Rough figures, taken from calculations and perturbed at random

Compound	Space group	Case	Method	Remark	Result
polar orthorhombic HfO2	-	C-on-O substitution with the Sr-on-Hf substitution as its nearest neighbour	approximate HSE06	-	transition level above valence band (0/-1) 3.68 eV
alpha-Al2O3	-	one Cl atom in place of a host O atom with a single O interstitial as its nearest neighbour	approximate HSE06	at or just beyond a band edge in HSE06	-1/-3 level, VBM-referenced 8.32 eV
wurtzite AlN	P63mc	calcium in place of one aluminum atom paired with magnesium on the aluminum site	approximate HSE06	-	0/-1 level, VBM-referenced 0.77 eV
hexagonal La2O3	-	Ge_La-Ge_La complex	approximate HSE06	some electrons of Ge_La–Ge_La(-4) may be the host's own; Ge_La–Ge_La(-4) may not be converged; the host may rearrange around Ge_La–Ge_La(-4)	location of ε(-2/-4) above the valence band edge 4.94 eV